Learned estimates of DFT results for known or invented materials (not first-principles results):

We ran ML-r²SCAN on TiCr3V8 [P3m1] and found that its bulk modulus is 166 GPa.

When amorphous Sb16Sc56Si17Se11 is calculated with ML-r2SCAN+rVV10 (remark: a learned potential made the glass), the material density is 4.10 g/cc.